Machine-learning estimates, not calculations

{"formula": "germanium", "case": "Mg_Ge substitution paired with a vacancy on the Ge site", "xc": "ML-predicted HSE06", "complex binding energy, Mg_Ge(-2) + v_Ge(0) + h⁺ → Mg_Ge–v_Ge(-1) [eV]": 1.68}
{"formula": "cubic Y2O3", "case": "Ca_Y substitutional defect and Fe at an interstitial site side by side", "xc": "ML-predicted HSE06", "neutral-state association energy [eV]": 3.72}
{"formula": "4H-SiC", "case": "B_Si-Re_C complex", "xc": "surrogate HSE06", "pair binding energy (B_Si(-1) + Re_C(+3) → B_Si–Re_C(+2)) [eV]": 3.02}
{"formula": "zincite (ZnO)", "case": "Be substituting for Zn next to Mg substituting for Zn", "xc": "ML-HSE06", "binding energy associated with Be_Zn(+1) + Mg_Zn(0) → Be_Zn–Mg_Zn(+1) [eV]": 0}
{"formula": "wurtzite AlN", "case": "Ga on Al's site next to Na on Al's site", "xc": "ML-predicted HSE06", "pair binding energy at total charge 0 [eV]": 0.07}
{"formula": "zinc-blende InP", "case": "substitutional lithium on the indium sublattice beside chlorine substituting for phosphorus", "xc": "estimated HSE06", "pair binding energy at total charge 0 [eV]": 1.91}
{"formula": "zircon-type ZrSiO4", "case": "Li at a Si site beside a B atom occupying a Si site", "xc": "ML-predicted HSE06", "energy gain upon B_Si(-1) + Li_Si(-2) → B_Si–Li_Si(-3) [eV]": -0.07}
{"formula": "β-Ga2O3", "case": "Al_Ga-Mo_Ga pair", "xc": "ML-estimated HSE06", "binding energy (attraction positive) for Al_Ga(0) + Mo_Ga(+2) → Al_Ga–Mo_Ga(+2) [eV]": -0.04}
{"formula": "α-quartz SiO2", "case": "Sc_Si-Sn_Si complex", "xc": "surrogate HSE06", "neutral binding energy [eV]": 0.2}
{"formula": "monoclinic ZrO2", "case": "Mg_Zr-Nb_Zr pair", "xc": "ML-predicted HSE06", "binding energy (positive if they attract) (Mg_Zr(+1) + Nb_Zr(+1) → Mg_Zr–Nb_Zr(+2)) [eV]": 0.03}
{"formula": "sapphire (Al2O3)", "case": "Cu at an interstitial site adjacent to the Ge_Al substitutional defect", "xc": "ML-predicted HSE06", "binding energy for E_F pinned at the valence band's top [eV]": -1.41}
{"formula": "silicon", "case": "nearest-neighbor pair of a Pt_Si substitution and Au at a Si site", "xc": "ML-predicted HSE06", "binding energy of the complex formed via Au_Si(0) + Pt_Si(+1) → Au_Si–Pt_Si(+1) [eV]": 1.4}